ML estimates for possibly hypothetical materials (not calculations):

According to ML-DFT (r2SCAN), Zr$_{3}$PdCu$_{2}$In$_{3}$ (P$\bar{6}$2m) has a reflectance (450 nm) of 47.9 %.
At the ML-DFT (r2SCAN) level, Hf2Rh5 (C2/m) shows a reflectance (450 nm) of 54.3 %.
According to ML-DFT (r2SCAN), Mn$_{2}$WB (P4/mmm) has a reflectance (450 nm) of 55.3 %.
According to ML-DFT (r2SCAN), PmYU2P4 (P2/m) has a reflectance (450 nm) of 33.7 %.
According to ML-DFT (r2SCAN), Ti$_{2}$Ni$_{4}$Cu$_{3}$ (P$\bar{3}$m1) has a reflectance (450 nm) of 56.7 %.
According to ML-r2SCAN+rVV10, BaSnS$_{2}$F (P4/nmm) has a reflectance (450 nm) of 22.8 %.
At the ML-DFT (r2SCAN) level, Ca2Cu2Ga (C2/c) shows a reflectance (450 nm) of 60.9 %.
According to ML-DFT (r2SCAN), ScCu$_{5}$Au$_{6}$ (Cmmm) has a reflectance (450 nm) of 55.7 %.
According to ML-DFT (r2SCAN), ZrSnGa$_{5}$ (P4/mmm) has a reflectance (450 nm) of 68.7 %.
At the ML-DFT (r2SCAN) level, YRh$_{2}$In$_{2}$ (P4/nmm) shows a reflectance (450 nm) of 52.7 %.
According to ML-DFT (r2SCAN), Sr$_{2}$MnIn$_{18}$Co$_{2}$Rh$_{4}$ (Immm) has a reflectance (450 nm) of 56.7 %.
At the ML-DFT (r2SCAN) level, CaIrInSn (C2/m) shows a reflectance (450 nm) of 45.4 %.
According to ML-DFT (r2SCAN), La2MgNi3Au4 (P-4m2) has a reflectance (450 nm) of 53.2 %.
At the ML-DFT (r2SCAN) level, Ta$_{2}$AlZn$_{3}$Cu$_{14}$Ni$_{28}$ (I4/mmm) shows a reflectance (450 nm) of 58.3 %.
According to ML-DFT (r2SCAN), CaCe$_{3}$Pu$_{16}$Fe$_{12}$ (I4cm) has a reflectance (450 nm) of 57.6 %.
At the ML-DFT (r2SCAN) level, Rh3CoSi2 (Pmc21) shows a reflectance (450 nm) of 50.0 %.
At the ML-DFT (r2SCAN) level, MoNiPt$_{2}$ (P4/mmm) shows a reflectance (450 nm) of 66.4 %.
At the ML-r2SCAN+rVV10 level, Sr$_{5}$Ag$_{2}$Bi$_{5}$ (C2/m) shows a reflectance (450 nm) of 45.2 %.
According to ML-DFT (r2SCAN), Ca$_{3}$LaGa$_{12}$ (P4/mmm) has a reflectance (450 nm) of 77.4 %.
According to ML-DFT (r2SCAN), Y$_{4}$PtIn (P2$_{1}$/m) has a reflectance (450 nm) of 45.0 %.
At the ML-r2SCAN+rVV10 level, La$_{6}$Y$_{6}$TeAs$_{10}$Se (Pnma) shows a reflectance (450 nm) of 34.7 %.
According to ML-DFT (r2SCAN), Yb$_{4}$Ni$_{2}$IrZn (R$\bar{3}$m) has a reflectance (450 nm) of 49.4 %.
At the ML-DFT (r2SCAN) level, Hg$_{6}$Zn$_{6}$In (Immm) shows a reflectance (450 nm) of 83.3 %.
At the ML-DFT (r2SCAN) level, Y2ZnGa2 (I41/amd) shows a reflectance (450 nm) of 46.1 %.
According to ML-DFT (r2SCAN), Ti$_{2}$Zn$_{2}$FeCo$_{3}$Ni (P1) has a reflectance (450 nm) of 55.7 %.
At the ML-DFT (r2SCAN) level, CuAg8Mg2 (C2/m) shows a reflectance (450 nm) of 64.9 %.
According to ML-DFT (r2SCAN), NdMgGe$_{2}$ (Cmcm) has a reflectance (450 nm) of 51.2 %.
At the ML-DFT (r2SCAN) level, Pt$_{2}$AuAl (Pmma) shows a reflectance (450 nm) of 54.9 %.
According to ML-DFT (r2SCAN), Au$_{4}$Zn$_{4}$Sn (I4/m) has a reflectance (450 nm) of 78.0 %.
According to ML-r2SCAN+rVV10, Nd$_{3}$SiTe$_{2}$ (Immm) has a reflectance (450 nm) of 32.2 %.
At the ML-DFT (r2SCAN) level, PdNi3P (P4mm) shows a reflectance (450 nm) of 49.5 %.
At the ML-r2SCAN+rVV10 level, Nd$_{6}$SiSe$_{5}$ (C2/m) shows a reflectance (450 nm) of 24.1 %.